Estimated by a model fitted to DFT

formula	theory	remark	interfacial work of separation [J/m2]
Fd-3m LiZn(100) on P-6m2 WC(10-10)	ML-r²SCAN+rVV10	-	2.6
Fm-3m YB12(111) on Fm-3m ThO2(111)	ML-r²SCAN+rVV10	this method failed a lab check: work of separation	1.6
ZrTe(11-20)/MgAl2Se4(0001) stack	ML-r²SCAN+rVV10	this method failed a lab check: work of separation	0.3
Zr2InN(0001)/YPd3(100) stack	ML-r²SCAN+rVV10	-	4.7
MnIr(110)/KBr(110) stack	ML-r²SCAN+rVV10	this method failed a lab check: work of separation	0.6
AuBr(001)/ZrOS(100) stack	ML-r²SCAN+rVV10	-	0.6
I4/mmm Sr3Ti2O7(001) on Pm-3m ScF3(110)	ML-r²SCAN+rVV10	-	1
Hf(0001) in contact with C40-structured VSi2(11−21)	ML-r²SCAN+rVV10	this method has passed no lab check, and failed one on pairs that react	4.2
Sb(0001) in contact with Si-terminated A15-structured Mo3Si(110)	ML-r²SCAN+rVV10	this method has passed no lab check, and failed one on pairs that react	1.1
MgCu2(110)/Ru(0001) stack	ML-r²SCAN+rVV10	-	3.7
Ru(0001)/TiAl(110) stack	ML-r²SCAN+rVV10	-	4.7
SrIn2P2(0001)/SiGe(110) stack	ML-r²SCAN+rVV10	-	2
Pm-3m PrMg(100) on P63/mmc Tm(10-10)	ML-r²SCAN+rVV10	-	1.9
Sr(111) on TiSi(001) (FeB structure)	ML-r²SCAN+rVV10	this method has passed no lab check, and failed one on pairs that react	1.5
HoTl(111)/LaNi2(111) stack	ML-r²SCAN+rVV10	-	2.6
ScRh3(100)/TiSi2(010) [Cmcm] stack	ML-r²SCAN+rVV10	-	5.3